| Formula | Space group | System | Functional | Remark | Result |
|---|---|---|---|---|---|
| La5CdInPd | P-3m1, No. 164 | one indium and one palladium atom with their lattice sites swapped, charge: 0 | ML-r²SCAN | - | antisite pair formation energy (nearby sites) 0.26 eV |
| Os(0001) on CaWO4(001) (scheelite structure) | - | - | ML-r²SCAN+rVV10 | this method failed a lab check | ideal work of separation 0.88 J m-2 |